ML-DFT-r2SCAN predicts that ordered La2Hf0.5Zr2.5Fe4Ni3 (R3m) has a formation energy of -0.11 eV per atom.
ML-DFT-PBEsol gives Al5Ag3La (Cmcm) a bulk modulus of 88 GPa.